{"compound": "Al2AuCu2S3", "space_group": "C2, monoclinic", "method": "ML-DFT (r2SCAN)", "hole mass [m_e]": 1.21}
{"compound": "amorphous Zr0.64Al0.36O0.78N0.69", "method": "ML-DFT (r2SCAN)", "remark": "a learned potential made the glass", "static dielectric constant": 22.2}
{"compound": "Fe12ON2", "space_group": "P312", "system": "(10-11) surface", "method": "ML-DFT (r2SCAN)", "surface energy [J/m2]": 1.91}
{"compound": "Cu2S2Se2SiZn", "space_group": "C2, monoclinic", "method": "ML-r²SCANh", "estimated band gap [eV]": 2.04}